Surrogate-model predictions

Within surrogate r2SCAN+rVV10, cuprite Cu2O(110) with a hexagonal LaGa2(10-12) overlayer (remark: this method failed a lab check: work of separation) is found to have a work of separation per unit area of 2.77 J m-2.
monoclinic Ba3As14(010) with a rhombohedral Pt2Te3(0001) overlayer was studied in surrogate r2SCAN+rVV10 (remark: this method failed a lab check: work of separation), where its work of separation per unit area equals 0.25 J m-2.